Estimated by a model fitted to DFT

At the estimated HSE06 level, the first-neighbour pair formed by one N atom in an interstitial position and Al on the Ca sublattice in CaF2 (space group Fm-3m) (remark: shallow levels aren't counted) shows a ε(+2/+1) referenced to the valence band edge of 3.26 eV. At the surrogate HSE06 level, a complex of Si at a Hf site and interstitial Co in monoclinic HfO2 (remark: shallow levels aren't counted) shows a ε(+3/+2) − E_V of 1.54 eV. At the estimated HSE06 level, a complex of In at a Zn site and Ti in place of one Zn atom in zinc-blende ZnSe (remark: shallow levels aren't counted) shows a ε(+3/+2) referenced to the valence band edge of 0.62 eV. According to ML-predicted HSE06, the V_N defect next to Br substituting for N in wurtzite GaN (remark: shallow levels aren't counted) has a E(0/-1) − E_VBM of 3.2 eV. At the surrogate HSE06 level, a single Sb atom replacing C immediately neighbouring one K atom in place of a host C atom in 4H-SiC (remark: shallow levels aren't counted) shows a +1/0 ionization level above the VBM of 1.23 eV. According to surrogate HSE06, the Mg_Mo-Nb_Mo complex in bulk 2H-MoS2 (remark: shallow levels aren't counted) has a ε(-2/-3) referenced to the valence band edge of 1.17 eV. According to ML-predicted HSE06, Fe on Mg's site next to Lu on Mg's site in B1 MgO (remark: shallow levels aren't counted) has a transition level for +1/0 relative to the VBM of 5.44 eV. According to ML-estimated HSE06, Nb occupying one Al site next to the Li_Al substitutional defect in corundum (Al2O3) (remark: shallow levels aren't counted) has a (-1/-2) level measured from the valence band maximum of 6.06 eV. According to ML-HSE06, Ta on the Ga sublattice as a nearest neighbour of interstitial Cl in β-Ga2O3 (remark: shallow levels aren't counted) has an energy of the +2/+1 transition above the valence band top of 2.61 eV. At the ML-HSE06 level, a nearest-neighbor pair of a Ru_Si substitution and Bi in place of one Si atom in diamond cubic Si (remark: shallow levels aren't counted) shows a ε(0/-1) − E_V of 1 eV. At the ML-estimated HSE06 level, a complex of boron at an indium site and interstitial nickel in zinc-blende InP (space group F-43m) (remark: shallow levels aren't counted) shows a transition level above valence band (+2/+1) of 0.29 eV. At the ML-HSE06 level, Sc on Ga's site next to W on Ga's site in zinc-blende GaP (remark: shallow levels aren't counted) shows a transition level above valence band (+2/+1) of 0.55 eV. According to ML-predicted HSE06, one Ge atom in place of a host Y atom immediately neighbouring the Mo-on-Y substitution in bixbyite Y2O3 (remark: shallow levels aren't counted) has a thermodynamic charge transition level (-2/-3) from the valence band of 5.2 eV. According to estimated HSE06, the Cu_Zr-Te_O complex in monoclinic ZrO2 (remark: shallow levels aren't counted) has a ε(+1/-1) referenced to the valence band edge of 2.17 eV. At the ML-predicted HSE06 level, the nearest-neighbour configuration of the Sn-on-Ti substitution and Y on the Ti sublattice in anatase TiO2 (space group I41/amd) (remark: shallow levels aren't counted) shows an energy of the 0/-1 transition above the valence band top of 0.98 eV. At the ML-HSE06 hybrid DFT level, Se substituting for O neighboring a vanadium interstitial in alpha-quartz GeO2 (space group P3121, No. 152) (remark: shallow levels aren't counted) shows an acceptor level (0/-) above E_v of 5 eV. At the estimated HSE06 level, Au on Ge's site next to interstitial K in zinc-blende SiGe (an ordered alloy) (remark: shallow levels aren't counted) shows a E(-1/-2) − E_VBM of 1.06 eV. According to ML-estimated HSE06, a complex of selenium substituting for arsenic and a lithium atom at an interstitial site in zinc-blende GaAs (remark: shallow levels aren't counted) has a +2/0 thermodynamic level (from VBM) of 1.2 eV. According to surrogate HSE06, scandium replacing a silicon atom next to a V_N vacancy in β-Si3N4 (remark: shallow levels aren't counted) has a transition level above valence band (0/-1) of 3.3 eV. According to ML-HSE06, a complex of Li on the Sn site and a K atom at an interstitial site in rutile SnO2 (remark: shallow levels aren't counted) has a transition level above valence band (+2/+1) of 0.16 eV. At the surrogate HSE06 level, Te occupying one O site adjacent to the W-on-La substitution in A-La2O3 (remark: shallow levels aren't counted) shows a +7/+5 ionization level above the VBM of 0.71 eV. At the ML-estimated HSE06 level, an extra, interstitial Fe atom beside substitutional Sn on the B sublattice in h-BN (space group P63/mmc) (remark: shallow levels aren't counted) shows a ε(+1/0) referenced to the valence band edge of 2.76 eV. According to ML-predicted HSE06, B on C's site next to Si on C's site in cubic diamond (C) (remark: shallow levels aren't counted) has a +1/0 thermodynamic level (from VBM) of 0.29 eV. According to ML-HSE06, La on Hf's site next to Mg on Zr's site in Hf0.5Zr0.5O2 in hafnia's polar orthorhombic form, with Hf and Zr in alternate (001) planes (remark: shallow levels aren't counted) has an energy of the +2/+1 transition above the valence band top of 0.43 eV.